{"formula": "tetragonal CuInS2(101)/cubic GaN(100) interface", "xc": "ML-r²SCAN+rVV10 with HSE06 band edges", "valence band step from GaN to CuInS2 [eV]": 1.3}